# Output of a DFT surrogate for possibly hypothetical materials (not calculations)

monoclinic Tl2ZnBr3Cl (20-1) (space group P2_1/m, No. 11) was studied in ML-r²SCAN+rVV10, where its ionization potential equals 6.5 eV. Within ML-r²SCAN+rVV10 with HSE06 band edges, Ag_i in orthorhombic AgVO3·K2O (space group Pnma, No. 62) (defect formation energy minimized over growth conditions) (remark: further charges may be stable) is found to have a defect formation energy with EF halfway between the VBM and CBM of 1.3 eV. Within ML-r²SCAN, triclinic Ti5VAu2 (space group P1, No. 1) is found to have an estimated band-gap energy of 0.0 eV. Within ML-r²SCAN, amorphous YGeSrOx (Y:Ge:Sr = 56:37:7) (remark: a learned potential made the glass) is found to have an estimated Eg including tail states of 4.0 eV.